Rough figures, taken from calculations and perturbed at random

compound	symmetry	system	method	remark	result
cubic BN	-	oxygen atom occupying a nitrogen site beside substitutional carbon on the nitrogen sublattice	approximate HSE06	-	binding energy (positive if they attract) (Fermi level at the valence band's top) -0.36 eV
HfZrO4	Pc	substitutional scandium on the hafnium sublattice next to silicon at a hafnium site, an ordered alloy	approximate HSE06	some electrons of Sc_Hf–Si_Hf(-2) may be the host's own	binding energy for Sc_Hf(-1) + Si_Hf(-1) → Sc_Hf–Si_Hf(-2) -0.02 eV
wurtzite GaN	-	first-neighbour pair formed by the Ga_i defect and one Ca atom in place of a host Ga atom	approximate HSE06	-	binding energy in the neutral charge state 3.59 eV
4H-SiC	-	interstitial carbon beside chlorine replacing a carbon atom	approximate HSE06	Cl_C–C_i(0) has rearranged away from the named sites	charge-neutral pair binding energy 3.74 eV
InGaZnO4	P2/m	Li on Zn's site next to interstitial F, an ordered alloy	approximate HSE06	Li_Zn–F_i(+2) can rearrange into a lower defect; Li_Zn–F_i can rearrange into a lower defect; F_i(+1) can rearrange into a lower defect; F_i can rearrange into a lower defect	binding energy (positive if they attract) (Li_Zn(+1) + F_i(+1) → Li_Zn–F_i(+2)) 0.14 eV
β-Ga2O3	-	Ca on Ga's site next to Hf on Ga's site	approximate HSE06	-	binding energy for all-neutral constituents 3.32 eV
α-quartz SiO2	-	P substituting for Si paired with substitutional Zr on the Si sublattice	approximate HSE06	-	binding energy of the pair in charge state +1 0.14 eV
baddeleyite-type HfO2	-	complex of Zr replacing a Hf atom and a V_Hf vacancy	approximate HSE06	the host may rearrange around Zr_Hf–v_Hf(0); the host may rearrange around v_Hf(0)	binding energy with pair and constituents neutral -0.4 eV
silicon	-	substitutional N on the Si sublattice paired with Pt on the Si site	approximate HSE06	-	binding energy (positive if they attract) (Fermi level at the valence band's top) 1.13 eV
C	Fd-3m	complex of substitutional germanium on the carbon sublattice and interstitial carbon	approximate HSE06	-	binding energy (positive if they attract) (between neutral defects) 1.03 eV
wurtzite BeO	-	complex of a vacant Be site and a vacancy left by a missing O atom at nearest-neighbour separation	approximate HSE06	-	complex binding energy with E_F at the valence band's top 0.46 eV
zinc-blende SiGe	F-43m	Sb at a site normally held by Si and Sn at a site normally held by Ge on neighbouring sites, an ordered alloy	approximate HSE06	Sn_Ge(0) can rearrange into a lower defect	binding energy, neutral complex from neutral partners -0.02 eV
zinc-blende GaAs	-	complex of Ga in place of one As atom and Zn in place of one Ga atom	approximate HSE06	-	binding energy (positive if they attract) (Ga_As(+1) + Zn_Ga(-1) + h⁺ → Ga_As–Zn_Ga(+1)) 0.85 eV
θ-Al2O3	C2/m	vacant O site as a nearest neighbour of a single O vacancy	approximate HSE06	-	binding energy of the neutral pair 0.36 eV
zinc-blende BAs	-	vacancy of B next to interstitial H	approximate HSE06	-	association energy for v_B(0) + H_i(0) → v_B–H_i(0) 2.33 eV
C-type Y2O3	-	single O vacancy in the first coordination shell of F substituting for O	approximate HSE06	-	pair binding energy (F_O(+1) + v_O(+2) → F_O–v_O(+3)) -0.49 eV
hexagonal La2O3	-	Y replacing a La atom next to Y replacing a La atom	approximate HSE06	-	binding energy for all-neutral constituents 0.36 eV
bulk 2H-MoS2	-	O on S's site next to W on Mo's site	approximate HSE06	-	energy released by the reaction O_S(0) + W_Mo(0) → O_S–W_Mo(0) -0.16 eV
bixbyite In2O3	-	W substituting for In and the Mg_In substitutional defect side by side	approximate HSE06	-	binding energy (positive if they attract) (Mg_In(-1) + W_In(+3) → Mg_In–W_In(+2)) 0.99 eV